Estimated by a model fitted to DFT

diamond cubic Si in Fd-3m, Cu on Si's site next to interstitial Mn
functional: ML-predicted HSE06
remark: shallow levels aren't counted
transition level above valence band (0/-1): 1 eV

diamond-cubic germanium in Fd-3m, monovacancy paired with Cu at an interstitial site
functional: estimated HSE06
remark: shallow levels aren't counted
transition level above valence band (-2/-3): 0.54 eV

monoclinic HfO2 in P21/c, Fe on Hf's site next to N on O's site
functional: surrogate HSE06
remark: shallow levels aren't counted
transition level above valence band (-2/-3): 3.87 eV

wurtzite AlN in P63mc, Br on N's site next to Sb on Al's site
functional: ML-estimated HSE06
remark: shallow levels aren't counted
transition level above valence band (+1/0): 3.97 eV

monoclinic ordered Hf0.5Zr0.5O2 in Pc, Ag replacing Hf paired with Y replacing Zr, long-range-ordered alloy
functional: surrogate HSE06
remark: shallow levels aren't counted
transition level above valence band (-1/-2): 1.18 eV

4H-silicon carbide in P63mc, Mg replacing Si paired with Sn replacing C
functional: ML-HSE06
remark: shallow levels aren't counted
transition level above valence band (+2/+1): 0.38 eV

cubic C (carbon) in Fd-3m, Si on a lattice site paired with Mn at an interstitial site
functional: ML-estimated HSE06
remark: shallow levels aren't counted
transition level above valence band (+1/0): 3.91 eV

cubic cadmium telluride, Cd-site vacancy paired with F at an interstitial site
functional: ML-HSE06
remark: shallow levels aren't counted
transition level above valence band (-1/-2): 1.13 eV

sapphire (alumina), Na replacing Al paired with Sr replacing Al
functional: ML-estimated HSE06
remark: shallow levels aren't counted
transition level above valence band (0/-1): 1.37 eV

orthorhombic Si2N2O (disilicon dinitride oxide) in Cmc21, Al replacing Si paired with S replacing N
functional: surrogate HSE06
remark: shallow levels aren't counted
transition level above valence band (+1/0): 0.14 eV

rutile tin dioxide in P42/mnm, Si replacing Sn paired with Y replacing Sn
functional: estimated HSE06
remark: shallow levels aren't counted
transition level above valence band (+1/0): 0.57 eV

BN in F-43m, In on B's site next to Mn on B's site
functional: ML-HSE06
remark: shallow levels aren't counted
transition level above valence band (0/-1): 3.26 eV